Approximate values from a learned model for real and hypothetical materials (not simulated directly)

ML-r2SCAN run on Ba4SrAu2O8 in I4/mmm, (101) facet finished: ionization potential (IP) = 4.0 eV
ML-r2SCAN+rVV10 run on Sr4InN in Cmcm finished: formation energy per atom = -0.6 eV atom⁻¹